Learned estimates of DFT results for materials that may not exist (not first-principles results).

## K3Tl5B2Se6S3 (P-1)
ML-DD-r²SCANH with spin-orbit coupling results
predicted energy band gap: 1.9 eV

## S8 Sc4 Si1 (F-43m)
ML-HSE results
predicted energy band gap: 1.2 eV

## SiS4 (P-4c2)
ML-HSE results
predicted energy band gap: 3.1 eV

## Cl6 Na1 Rb3 Sr1 (R-3c)
ML-HSE results
predicted energy band gap: 6.5 eV

## Ni6Rh2O9 (P-3)
ML-HSE results
predicted energy band gap: 3.4 eV

## B4 Ti1 Y1 (Pbam)
ML-HSE results
predicted energy band gap: 0.0 eV

## silver bismuth sulphide (AgBiS₂) (P3m1)
ML-HSE06 with spin-orbit coupling results
predicted energy band gap: 1.4 eV

## Ba1 Fe1 O5 Sr2 (Immm)
ML-HSE results
predicted energy band gap: 0.1 eV